- CdTe(001)/Ta5Si3 interface: ML-r2SCAN with HSE06 band edges (remark: this method failed a lab check) electron injection barrier 0.44 eV
- BeTe(001)/VPd2 interface: ML-r2SCAN with HSE06 band edges (remark: this method failed a lab check) electron injection barrier 2.03 eV
- ZnO(0001)/PtSn4 interface: ML-r2SCAN with HSE06 band edges (remark: this method failed a lab check) electron injection barrier -0.13 eV
- diamond(110)/TiC interface: ML-r2SCAN with HSE06 band edges (remark: this method failed a lab check) electron injection barrier 4.32 eV
- ScCo on 3C-SiC(110): ML-r2SCAN with HSE06 band edges (remark: this method failed a lab check) electron injection barrier 0.37 eV
- AlN(0001)/YIr2 interface: ML-r2SCAN with HSE06 band edges (remark: this method failed a lab check) electron injection barrier 3.09 eV
- AlSb(001)/Rh2Sn interface: ML-r2SCAN with HSE06 band edges (remark: this method failed a lab check) electron injection barrier 0.99 eV
- Ge(111)/TiSb interface: ML-r2SCAN with HSE06 band edges (remark: this method failed a lab check) electron injection barrier 0.49 eV
- Si(001)/ScGa2 interface, with segregated Y: ML-r2SCAN with HSE06 band edges (remark: this method failed a lab check) electron injection barrier 0.15 eV
- ZrH on Si(001): ML-r2SCAN with HSE06 band edges (remark: this method failed a lab check) electron injection barrier 0.23 eV
- Si(111)/Hf5Si3 interface: ML-r2SCAN with HSE06 band edges (remark: this method failed a lab check) electron injection barrier 0.43 eV
- BAs(001)/NbIr interface: ML-r2SCAN with HSE06 band edges (remark: this method failed a lab check) electron injection barrier 1.24 eV
- ZnO(0001)/Nb3Au2 interface: ML-r2SCAN with HSE06 band edges (remark: this method failed a lab check) electron injection barrier -0.69 eV
- AlGaN2(000-1)/NbSn2 interface: ML-r2SCAN with HSE06 band edges (remark: this method failed a lab check) electron injection barrier 2.45 eV
- GaN(000-1)/Au5Sn interface: ML-r2SCAN with HSE06 band edges (remark: this method failed a lab check) electron injection barrier 1.48 eV
- GaN(0001)/Y2Au interface: ML-r2SCAN with HSE06 band edges (remark: this method failed a lab check) electron injection barrier 0.93 eV
- 6H-SiC(0001)/LaPb3 interface: ML-r2SCAN with HSE06 band edges (remark: this method failed a lab check) electron injection barrier 1.11 eV
- SiGe(001)/IrGa interface: ML-r2SCAN with HSE06 band edges (remark: this method failed a lab check) electron injection barrier 0.79 eV
- Si(111)/Hf5Ga3 interface, with segregated Au: ML-r2SCAN with HSE06 band edges (remark: this method failed a lab check) electron injection barrier 0.39 eV
- ZnSe(001)/Sc3CoC4 interface: ML-r2SCAN with HSE06 band edges (remark: this method failed a lab check) electron injection barrier 0.52 eV
- Si(001)/ScPd interface, with segregated Ti: ML-r2SCAN with HSE06 band edges (remark: this method failed a lab check) electron injection barrier 0.24 eV
- LaPt5 on H-terminated diamond(110): ML-r2SCAN with HSE06 band edges (remark: this method failed a lab check) electron injection barrier 4.62 eV
- NbIr3 on ZnS(001): ML-r2SCAN with HSE06 band edges (remark: this method failed a lab check) electron injection barrier 1.18 eV
- β-Ga2O3(001)/Pt3Zn interface: ML-r2SCAN with HSE06 band edges (remark: this method failed a lab check) electron injection barrier 1.27 eV